* andalusite (Al2SiO5): ML-DFT (r2SCAN) max. phononic bandgap width 62 1/cm
* K2Na4Co2O5 (P42/mnm): ML-r2SCAN+U max. phononic bandgap width 147 1/cm
* MgZnMnO4 (Imma): ML-r2SCAN+U max. phononic bandgap width 0 1/cm
* Ba2FeSi2O7 (P-421m): ML-r2SCAN+U max. phononic bandgap width 171 1/cm
* monoclinic Co3 Ga4 (C2/m, no. 12): ML-DFT (r2SCAN) max. phononic bandgap width 0 1/cm
* antiperovskite Sm3AlC: ML-DFT (r2SCAN) max. phononic bandgap width 74 1/cm
* rhombohedral B1 Br2 Cd2 O3 Rb1 (R32, no. 155): ML-DFT (r2SCAN) max. phononic bandgap width 327 1/cm
* cubic Bi2 O21 Sb4 Sr4 Ti2 (Fd-3m, no. 227): ML-DFT (r2SCAN) max. phononic bandgap width 41 1/cm